FrIn$_{2}$O$_{4}$ in Fd$\bar{3}$m by ML-r2SCAN -> estimated band gap 0.00 eV